Surrogate-model predictions

Task: estimate the surrogate r²SCAN+rVV10 result for tetragonal ditungsten boride (101)/trigonal CaMg2Sb2(10-11) (remark: this method failed a lab check: work of separation).
Answer: work of separation W_sep 2.07 J m-2

Task: estimate the surrogate r²SCAN+rVV10 result for triclinic HZO(001) [baddeleyite (001)]/cubic zirconia(110).
Answer: work of separation W_sep 2.21 J m-2

Q: What does surrogate r²SCAN+rVV10 give for tetragonal TiAlN2(110) [rock salt (100)]/monoclinic gallium telluride (20-1) (remark: this method failed a lab check: work of separation)?
A: The work of separation W_sep is 0.41 J m-2.

Task: estimate the surrogate r²SCAN+rVV10 result for P4/nmm LiOH(001) on F-43m ZnS(100).
Answer: work of separation W_sep 0.38 J m-2

Task: estimate the surrogate r²SCAN+rVV10 result for tetragonal Mo5Ge3(101)/TiSi2-type RuAl2(001) (remark: this method failed a lab check: work of separation).
Answer: work of separation W_sep 3.13 J m-2

Q: What does surrogate r²SCAN+rVV10 give for orthorhombic ruthenium diboride (110)/tetragonal iron platinum (101)?
A: The work of separation W_sep is 3.82 J m-2.

Task: estimate the surrogate r²SCAN+rVV10 result for fcc lead(111)/cubic strontium selenide (100) (remark: this method failed a lab check: work of separation).
Answer: work of separation W_sep 0.47 J m-2

Q: What does surrogate r²SCAN+rVV10 give for CsCl-type LiTl(100)/orthorhombic magnesium silicon nitride (010) (remark: this method failed a lab check: work of separation)?
A: The work of separation W_sep is 1.18 J m-2.

Task: estimate the surrogate r²SCAN+rVV10 result for Pnma ZrGe(001) on P-3m1 Zr5Te6(10-10).
Answer: work of separation W_sep 1.82 J m-2

Q: What does surrogate r²SCAN+rVV10 give for L12 VRh3(100)/orthorhombic silicon diselenide (010) (remark: this method failed a lab check: work of separation)?
A: The work of separation W_sep is 2.51 J m-2.

Q: What does surrogate r²SCAN+rVV10 give for α-W(110)/orthorhombic barium hydride (100) (remark: this method failed a lab check: work of separation)?
A: The work of separation W_sep is 2.01 J m-2.

Q: What does surrogate r²SCAN+rVV10 give for cubic barium fluoride (110)/rhombohedral KErTe2(10-14)?
A: The work of separation W_sep is 0.62 J m-2.

Q: What does surrogate r²SCAN+rVV10 give for tetragonal barium ditelluride (101)/cubic barium oxide (100)?
A: The work of separation W_sep is 0.56 J m-2.

Q: What does surrogate r²SCAN+rVV10 give for α-Th(100)/rhombohedral zinc metatitanate (0001) (remark: this method failed a lab check: work of separation)?
A: The work of separation W_sep is 2.26 J m-2.

Task: estimate the surrogate r²SCAN+rVV10 result for P6/mmm LaZn5(10-10) on I4/mmm In(110).
Answer: work of separation W_sep 1.8 J m-2

Q: What does surrogate r²SCAN+rVV10 give for P63/mmc K3Bi(10-11) on I4/mmm Ca4P2O(110)?
A: The work of separation W_sep is 0.72 J m-2.

Q: What does surrogate r²SCAN+rVV10 give for ditungsten carbide (101) (ζ-Fe2N structure) covered by cobalt aluminide (110) (remark: this method has passed no lab check, and failed one on pairs that react)?
A: The work of separation W_sep is 3.74 J m-2.

Task: estimate the surrogate r²SCAN+rVV10 result for Pm-3m ScAl3(100) on P63mc KSnAs(10-10) (remark: this method failed a lab check: work of separation).
Answer: work of separation W_sep 1.09 J m-2

Task: estimate the surrogate r²SCAN+rVV10 result for orthorhombic CaAg(001)/tetragonal BaHfN2(001) (remark: this method failed a lab check: work of separation).
Answer: work of separation W_sep 0.73 J m-2

Q: What does surrogate r²SCAN+rVV10 give for I4/mmm OsAl2(001) on Pca21 ZrO2(100)?
A: The work of separation W_sep is 2 J m-2.

Task: estimate the surrogate r²SCAN+rVV10 result for indium monoselenide (0001) (P63/mmc)/hexagonal molybdenum diselenide (0001).
Answer: work of separation W_sep 0.27 J m-2

Q: What does surrogate r²SCAN+rVV10 give for P4/mbm Ta3B2(111) on Pm-3m BaMoO3(100)?
A: The work of separation W_sep is 3.32 J m-2.

Task: estimate the surrogate r²SCAN+rVV10 result for P6/mmm ThIr5(0001) on P-31m SrSb2O6(11-20) (remark: this method failed a lab check: work of separation).
Answer: work of separation W_sep 3.08 J m-2

Task: estimate the surrogate r²SCAN+rVV10 result for 1T-PtTe2(0001)/tetragonal tin(110).
Answer: work of separation W_sep 0.63 J m-2

Task: estimate the surrogate r²SCAN+rVV10 result for calcium oxide (001) (rock salt structure) covered by potassium(110) (remark: this method failed a lab check: a work of adhesion's change between two substrates).
Answer: work of separation W_sep 0.26 J m-2

Task: estimate the surrogate r²SCAN+rVV10 result for monoclinic cobalt monogermanide (001)/cubic LuPd(110).
Answer: work of separation W_sep 3.26 J m-2

Q: What does surrogate r²SCAN+rVV10 give for tetragonal cobalt distannide (101)/η′-Cu6Sn5(110)?
A: The work of separation W_sep is 1.48 J m-2.

Q: What does surrogate r²SCAN+rVV10 give for cubic titanium nitride (100)/rhombohedral RbErS2(10-14) (remark: this method failed a lab check: work of separation)?
A: The work of separation W_sep is 0.74 J m-2.

Task: estimate the surrogate r²SCAN+rVV10 result for P4/mmm CoPt(101) on R-3m RbSmS2(0001) (remark: this method failed a lab check: work of separation).
Answer: work of separation W_sep 0.41 J m-2

Q: What does surrogate r²SCAN+rVV10 give for tetragonal Zr3Te(101)/orthorhombic indium vanadate (010) (remark: this method failed a lab check: work of separation)?
A: The work of separation W_sep is 3.21 J m-2.

Task: estimate the surrogate r²SCAN+rVV10 result for P63/mmc VP(10-10) on Pm-3m ZrRh3(100).
Answer: work of separation W_sep 4.3 J m-2

Q: What does surrogate r²SCAN+rVV10 give for tetragonal tantalum arsenide (103)/β-YSF(10-10) (remark: this method failed a lab check: work of separation)?
A: The work of separation W_sep is 0.44 J m-2.